Learned estimates of DFT results for materials that may not exist (not calculations):

[ML-HSE] Ga₂TeS₂ (Cc, no. 9), Co-on-Ga substitution (remark: further charges may be stable): ε(0/−) − Ev = 0.39 eV
[ML-r²SCAN] Na₆O(SO₄)₂ (Fm3̄m, no. 225): electronic part of the relative permittivity (εel) = 2.20
[ML-r²SCAN] Fe₄AgGa₅ (P4/mmm, no. 123): shear modulus G = 49 GPa
[ML-r²SCAN] NaBaAsSe₃ (P3̄, no. 147), neutral As vacancy defect, As-rich: defect formation enthalpy ΔHf = 2.18 eV
[ML-r²SCAN+rVV10] amorphous calcium silicon oxide (Si/(Ca+Si) = 0.48) (remark: a learned potential made the glass): modulus of elasticity = 72 GPa
[ML-r²SCAN] K5Ti3ON5 (Ima2): B0 = 55 GPa
[ML-HSE06+SOC] GaN/In0.0625Al0.9375N on ZnO(0001) (remark: this method failed a lab check): ΔEv (first layer relative to the second layer) = 0.48 eV
[ML-r²SCAN] CoRhTe₆ (R3̄, no. 148): Drude plasma frequency = 3.21 eV
[ML-r²SCAN+rVV10] Na(110)/HfC(001) (rock salt type) (remark: this method failed a lab check): ideal work of separation (W_sep) = 0.93 J/m^2
[ML-HSE] CsK2UF8 (I4/mmm), (112) surface, from the bulk band edges: ionization potential (IP) = 7.45 eV
[ML-HSE] Sr₈Cr₂Co₁₀Cu₂Te₆O₄₃ (C2/c, no. 15): estimated E_gap = 2.73 eV
[ML-r²SCAN+rVV10] Tb₂Zr₉OsRh₃ (I4/mcm, no. 140): shear modulus G = 29.1 GPa
[ML-r²SCAN] Ba₃ScAs₃ (P2₁/c, no. 14), (100) face: ionization potential (IP) = 3.32 eV
[ML-r²SCAN+rVV10] ordered Mg₀.₀₆₂₅Cd₀.₆₈₇₅Zn₀.₂₅Se (I4̄2m, no. 121) (remark: without LO-TO splitting): highest optical phonon frequency at Γ = 268 cm-1
[ML-r²SCAN+rVV10] Re(0001)/BeO(101̄0) (wurtzite type) (remark: this method failed a lab check): ideal work of separation (W_sep) = 0.88 J/m^2
[ML-r²SCAN] SiAs₂S₅ (P2₁/c, no. 14), (102̄) face: γ_surf = 0.08 J/m^2
[ML-r²SCAN] YHf₆Zn₂Pt₈Au (P3̄m1, no. 164), neutral Zn vacancy defect, Zn-rich: defect formation enthalpy ΔHf = 1.47 eV
[ML-HSE06+SOC] junction between Si₀.₉₃₇₅Sn₀.₀₆₂₅ and Si₀.₈₁₂₅Ge₀.₁₈₇₅ on Si₀.₇₅Ge₀.₂₅(001) (remark: this method failed a lab check): ΔEv (first layer relative to the second layer) = 0.03 eV
[ML-r²SCAN+rVV10] amorphous Ga27Zn25Sb24Sn24 oxide (remark: a learned potential made the glass): modulus of elasticity = 111 GPa
[ML-r²SCAN] amorphous Sb-S-Si (33 at.% S and 20 at.% Si, balance Sb) (remark: a learned potential made the glass): static dielectric constant = 17.8
[ML-HSE] amorphous Si86Al8Sr6 oxynitride with 22% N (remark: a learned potential made the glass): estimated electronic band gap taking tail states into account = 4.76 eV
[ML-r²SCAN+U] NiIn₂GeO₆ (R3, no. 146), at 300 K: κL (isotopically pure) = 11.1 W m⁻¹ K⁻¹
[ML-r²SCAN] RhGe in contact with BP(110): interfacial energy = 1.63 J/m^2
[ML-HSE06+D3] Cd₃BeTe₄ (I4̄2m, no. 121): heat of formation = -0.48 eV/atom